According to ML-HSE06 with spin–orbit coupling, the interface of AlxGa1−xN (x = 0.625) with InxAl1−xN (x = 0.375), pseudomorphic on AlN(0001) (remark: this method failed a lab check) has a CBO (In0.375Al0.625N − Al0.625Ga0.375N) of -1.3 eV.